Machine-learning estimates for real and hypothetical materials

formula, space group, case, theory, remark, result
amorphous Si44Al43Sc13 oxynitride with 30% N, -, -, ML-r²SCAN, a learned potential made the glass, predicted gap with tail states 3.18 eV
rhombohedral Hf2SbS, No. 160, -, ML-r²SCAN, -, plasma frequency 4.25 eV
Cu(111) on TiSi-ended Ti5Si3(10−11) (Mn5Si3 structure), -, -, ML-r²SCAN+rVV10, this method failed a lab check, work of separation 3.13 J/m²
"Zr–Ge–As amorphous alloy (68 at.% Zr, 21 at.% Ge and 11 at.% As)", -, -, ML-r²SCAN+rVV10, a learned potential made the glass, formation energy -0.66 eV/atom
Ca5Zn2Ge, R-3m, -, ML-r²SCAN, -, bulk modulus 30.8 GPa
trigonal RbBiHgCl6, No. 163, -, ML-r²SCAN+rVV10, -, hole mass 15.7 m_e
ScGaSiO5, C2/m, "Sc migration by the vacancy mechanism, charge: 2, path: the easiest", ML-HSE06 on a learned potential's paths, -, migration barrier 2.01 eV
amorphous Si51H49 at 2.115 g/cm³, -, -, ML-r²SCAN+rVV10, a learned potential made the glass, formation energy 0.22 eV/atom
(010)-oriented monoclinic Ba3Na4SrCr8F36 surface, No. 14, from the bulk band edges, ML-r²SCAN+U, -, ionization potential 6.95 eV
trigonal Zn2In2N3, No. 164, -, ML-r²SCAN, -, predicted band gap 0.00 eV
(001)-oriented monoclinic Ba6In2O surface, No. 12, -, ML-r²SCAN+rVV10, -, work function 2.52 eV
cubic TiW2O8, No. 198, "Fe-for-Ti substitution (Fe_Ti), in the growth that favours it most", ML-r²SCAN with HSE06 band edges, further charges may be stable, formation energy with Fermi level in mid gap 0.88 eV
"amorphous molybdenum-silicon (20 at.% Mo and 80 at.% Si, 2.305 g/cc)", -, -, ML-r²SCAN, a learned potential made the glass, static dielectric constant 18.7
rhombohedral W2TiFe3, No. 166, -, ML-r²SCAN, -, shear modulus 108 GPa
Ag2ZnGeTe4, I-4, "Zn vacancy, in the growth that favours it most", ML-r²SCAN+rVV10 with HSE06 band edges, further charges may be stable, formation energy with Fermi level in mid gap 0.43 eV
Os (0001) in contact with Ti2N (110) (anti-rutile type), -, -, ML-r²SCAN+rVV10, this method failed a lab check, work of separation 4.22 J/m²
orthorhombic TiAg3Ge3W4Au, No. 25, -, ML-r²SCAN, -, plasma frequency 2.88 eV
Li (110) in contact with Pd2Si (10−11) (Fe2P type), -, -, ML-r²SCAN+rVV10, this method failed a lab check, work of separation 2.23 J/m²
amorphous Al54Si46 oxynitride with 19% N, -, -, ML-r²SCAN, a learned potential made the glass, predicted gap with tail states 3.63 eV
TiIr on a β-Ga2O3 (-201) substrate, -, -, ML-r²SCAN with HSE06 band edges, this method failed a lab check, electron barrier -0.13 eV
orthorhombic WTi, No. 51, -, "ML-r²SCAN, quasi-harmonic to first order", -, mean linear thermal expansion at 300 K by r2SCAN 6.1 10⁻⁶/K
Pr5Si2O8(SeO3)3F, P-1, As on Si's site, ML-r²SCAN with HSE06 band edges, further charges may be stable; 4f levels left out, transition level above valence band (+1/0) 3.40 eV
tetragonal HPtS2, No. 122, S vacancy (V_S), ML-HSE06, further charges may be stable, transition level above valence band (0/-1) 1.14 eV
In0.5625Al0.4375As/Hg0.5Zn0.25Cd0.25S0.1875Se0.8125 on InP(001), -, -, ML-HSE06+SOC, this method failed a lab check, hole barrier from the first layer into the second 0.26 eV
monoclinic Ba2SiSe4, No. 11, K-for-Ba substitution (K_Ba), ML-r²SCAN+rVV10 with HSE06 band edges, further charges may be stable, transition level above valence band (0/-1) 0.57 eV
"a-P–Se–S (15 at.% P, 59 at.% Se and 26 at.% S)", -, -, ML-r²SCAN, a learned potential made the glass, static dielectric constant 7.6
tetragonal PdSe (100)/orthorhombic BaB2Se6 (001) heterojunction, -, -, ML-r²SCAN+rVV10 with HSE06 band edges, -, valence offset (film less substrate) 0.47 eV
tetragonal Ba3Zr8Sc6In10Ga3, No. 99, -, ML-r²SCAN, -, shear modulus 31.6 GPa
cubic scandium dioxide (ScO2), No. 205, C-for-O substitution (C_O), ML-DD-RSH-CAM, further charges may be stable, transition level above valence band (0/-1) 4.83 eV
Sc2NP, R-3m, -, ML-HSE06, -, predicted band gap 0.00 eV
orthorhombic Al2Ge6Bi2Se5, No. 64, Ge vacancy (V_Ge), ML-DD-RSH-CAM, further charges may be stable, transition level above valence band (0/-1) 0.20 eV
monoclinic Zn2Ga2Mo3N2, No. 6, -, ML-HSE06, -, predicted band gap 0.00 eV